ML-r2SCAN predicts that Ta3Pt on amorphous SiO2 (remark: a learned potential made the glass) has an unrelaxed W$_{sep}$ of 2.1 J/m2.

ML-r2SCAN predicts that the Y$_3$Ti–amorphous Al$_2$O$_3$ interface, with 4.5 interfacial O atoms per nm² (remark: a learned potential made the glass) has an unrelaxed W$_{sep}$ of 3.5 J/m2.